Learned estimates of DFT results for materials that may not exist (not first-principles results):

Mg2CdP2 (I-42d), W(P), in the growth that favours it most
functional: ML-r²SCAN+rVV10 with HSE06 band edges
remark: further charges may be stable
defect formation energy at mid-gap: 4.42 eV

PbTiO3 (I4/m), Nb(Ti)
functional: an ML model of the study of a defect (r²SCAN, against HSE06's band edges)
remark: further charges may be stable
defect formation energy E_f (E_F at midgap, most favorable chemical potentials): 0.21 eV

Y3Al5O12 (Ia-3d), O(i)
functional: an ML model of the study of a defect (r²SCAN, against HSE06's band edges)
remark: further charges may be stable
defect formation energy E_f (E_F at midgap, most favorable chemical potentials): 3.19 eV

Sr5O4S (Immm), Li(Sr), in the growth that favours it most
functional: ML-r²SCAN+rVV10 with HSE06 band edges
remark: further charges may be stable
defect formation energy at mid-gap: 0.37 eV

MgV2O6 (C2/m), Li(Mg), in the growth that favours it most
functional: ML-r²SCAN with HSE06 band edges
remark: further charges may be stable
defect formation energy at mid-gap: 0.91 eV

GdAlO3 (P63/mmc), H(i)
functional: an ML model of the study of a defect (r²SCAN, against HSE06's band edges)
remark: further charges may be stable
defect formation energy E_f (E_F at midgap, most favorable chemical potentials): 1.45 eV

Ca4P6O19 (P-1), Na on O's site, in the growth that favours it most
functional: ML-r²SCAN with HSE06 band edges
remark: further charges may be stable
defect formation energy at mid-gap: 1.95 eV

Sc3InO6 (R3), Tl(In)
functional: an ML model of the study of a defect (r²SCAN, against HSE06's band edges, with one trapped carrier's self-interaction removed)
remark: further charges may be stable
defect formation energy E_f (E_F at midgap, most favorable chemical potentials): 0.42 eV

CaMgSi (Pnma), B on Si's site, in the growth that favours it most
functional: ML-r²SCAN with HSE06 band edges
remark: further charges may be stable
defect formation energy at mid-gap: 1.66 eV

Ca3In2N4 (C2/c), V(N), in the growth that favours it most
functional: ML-r²SCAN with HSE06 band edges
remark: further charges may be stable
defect formation energy at mid-gap: 0.85 eV

WS3 (Pbcn), interstitial Ga, in the growth that favours it most
functional: ML-r²SCAN with HSE06 band edges
remark: further charges may be stable
defect formation energy at mid-gap: 1.94 eV

InGaO3 (P63/mmc), V(In), in the growth that favours it most
functional: ML-r²SCAN with HSE06 band edges
remark: further charges may be stable
defect formation energy at mid-gap: 6.51 eV